Bi₅GaIn₅Mg₁₂B in #2 was studied in ML-r²SCAN, where its formation energy from the elements equals -0.11 eV per atom. Within ML-r²SCAN+rVV10, LaZrTe3 in C2/m is found to have a predicted electronic band gap of 0.00 eV. Ti₄C₂N in #152 was studied in ML-r²SCAN, where its modulus of rigidity (G) equals 150 GPa. The (111̄) facet of PdAsTe₄ in #10 was studied in ML-r²SCAN+rVV10, where its E_vac − EF equals 4.91 eV. AsSc₃Al₈ in #160 was studied in ML-r²SCAN, where its predicted electronic band gap equals 0.00 eV. Ga₄CdAs₄Se in #160 was studied in ML-r²SCAN+rVV10, averaged at 300 K, where its average hole effective mass equals 0.46 m0. CaYNiS3 in Cmcm was studied in ML-r²SCAN, where its formation energy from the elements equals -1.82 eV per atom. Within ML-r²SCAN, the (331) facet of intermetallic ThCu₄Ag in #216 is found to have a S adsorption energy (r2SCAN) of -2.88 eV. Within ML-RPBE, the (011̄2) facet of Zr₂HfN₂H in #164 is found to have a N adsorption energy (RPBE) of -1.66 eV. Within ML-r²SCAN, intermetallic Ca₂In₃Sn₃ in #47 is found to have a modulus of rigidity (G) of 18.1 GPa. ZrTe₃/Si(001) was studied in ML-r²SCAN, where its specific interface energy γi equals 0.65 J m⁻². Within ML-r²SCAN+rVV10 with HSE06 band edges, Fm-3m LaMg3(111) on P42/mnm GeO2(110) (remark: this method failed a lab check) is found to have a Schottky barrier height for electrons of 0.01 eV. Within ML-r²SCAN, the HfSiO₄/crystalline AlHf interface (remark: a learned potential made the glass; this method failed a lab check) is found to have an EWF of 3.92 eV. Within ML-r²SCAN, crystalline Zr3WN4 on amorphous HfO2 (remark: a learned potential made the glass) is found to have an unrelaxed Wad of 1.77 J m⁻². Within ML-r²SCAN, In/N-terminated diamond(110) is found to have a specific interface energy γi of 4.95 J m⁻². Within ML-r²SCAN, the (2-1-11) surface of KHf2SbS6 in P-31m (from the bulk band edges) is found to have an ionisation energy of 5.69 eV. intermetallic NiIr₇ in #225 was studied in ML-r²SCAN, where its bulk modulus B0 equals 351 GPa. Within ML-r²SCAN+rVV10, Ir(111) bonded to TiSi-terminated Mn5Si3-type Ti₅Si₃(0001) (remark: this method failed a lab check) is found to have a work of interfacial separation per unit area of 5.00 J m⁻². Within ML-HSE06 + SOC, the interface of CdSe with In₀.₄₃₇₅Al₀.₅₆₂₅As₀.₄₃₇₅Sb₀.₅₆₂₅, (001) orientation, at the in-plane lattice constant of ZnTe (remark: this method failed a lab check) is found to have a valence band offset of the first layer with respect to the second layer of -1.06 eV. Cd(0001) bonded to K2NiF4-type Sr₂TiO₄(001) was studied in ML-r²SCAN+rVV10 with HSE06 band edges, where its Schottky barrier height for electrons equals 0.87 eV. Within ML-r²SCAN+rVV10, P42/mnm RuO2(101) on Cm B4C(010) (remark: this method failed a lab check) is found to have an interface separation energy of 3.74 J m⁻². The (010) facet of Ta₄₉As₆Se₁₇ in #6 was studied in ML-r²SCAN+rVV10, where its surface formation energy equals 0.65 J m⁻². Within ML-HSE06, non-crystalline silicon magnesium titanium tantalum oxide (Mg/(Si+Mg+Ti+Ta) = 0.32, Ti/(Si+Mg+Ti+Ta) = 0.08, Ta/(Si+Mg+Ti+Ta) = 0.08) (remark: a learned potential made the glass) is found to have a predicted electronic band gap taking tail states into account of 4.63 eV. Mg₂LiFr₃Ge₂O₈ in #29 (temperature: 300) was studied in ML-r²SCAN+rVV10, where its isotropic average of the lattice thermal conductivity tensor at room temperature without isotopic disorder (phonon Boltzmann equation, r2SCAN meta-GGA) equals 0.96 W/m·K.